Within ML-r²SCAN, Ca3GaO in Cmcm is found to have a second-order elastic constant C11 of 89 GPa.
Within ML-r2SCAN+rVV10, Zn3SiAs2S9 in P3 is found to have a second-order elastic constant C11 of 68 GPa.
Ca4Ag3Bi8Rh7 in P312 was studied in ML-r²SCAN, where its second-order elastic constant C11 equals 118 GPa.
Within ML-r²SCAN, CaRh6Al6 in Immm is found to have a second-order elastic constant C11 of 292 GPa.
Ti10Al2Bi4N3 in Pnma was studied in ML-r²SCAN, where its second-order elastic constant C11 equals 173 GPa.
ZrSc3Mn2Si2Ge7 in I4/mmm was studied in ML-r²SCAN, where its second-order elastic constant C11 equals 213 GPa.
Within ML-r²SCAN, Cd4O(TeO3)3 in P-1 is found to have a second-order elastic constant C11 of 90 GPa.
Within ML-r²SCAN, Hf2TaInB8 in P6/mmm is found to have a second-order elastic constant C11 of 578 GPa.
Within ML-r2SCAN+rVV10, C6H6NAgO3Se in P2_1/c is found to have a second-order elastic constant C11 of 30 GPa.
K2UBr6 in P2_1/c was studied in ML-r2SCAN+U, where its second-order elastic constant C11 equals 16 GPa.
Within ML-r2SCAN+rVV10, Nd2Po3Pb3O12 in C2/m is found to have a second-order elastic constant C11 of 128 GPa.
BaGe2P2 in P42mc was studied in ML-r²SCAN, where its second-order elastic constant C11 equals 105 GPa.
MoPt3 in P-6m2 was studied in ML-r²SCAN, where its second-order elastic constant C11 equals 444 GPa.
Within ML-r²SCAN, Ti8Al7InCu16 in C2 is found to have a second-order elastic constant C11 of 234 GPa.
Within ML-r²SCAN, Ga3Ni4Sn in P4/mmm is found to have a second-order elastic constant C11 of 211 GPa.
CuNiSeS in R3m was studied in ML-r²SCAN, where its second-order elastic constant C11 equals 106 GPa.
Sc7Pt3 in Immm was studied in ML-r²SCAN, where its second-order elastic constant C11 equals 141 GPa.
Hf7ScV9Rh4 in P4/mbm was studied in ML-r²SCAN, where its second-order elastic constant C11 equals 222 GPa.
Al5Cr in Cmmm was studied in ML-r²SCAN, where its second-order elastic constant C11 equals 156 GPa.
Within ML-r2SCAN+rVV10, La6Ti2SSe3 in C2/m is found to have a second-order elastic constant C11 of 107 GPa.
Within ML-r²SCAN, Ba2AuSi2 in C2/m is found to have a second-order elastic constant C11 of 72 GPa.
C6H6NNaO3S in P2_1/c was studied in ML-r2SCAN+rVV10, where its second-order elastic constant C11 equals 28 GPa.
Within ML-r2SCAN+rVV10, PaAgTeS in R-3m is found to have a second-order elastic constant C11 of 97 GPa.
BaPtO3 in P6_322 was studied in ML-r²SCAN, where its second-order elastic constant C11 equals 107 GPa.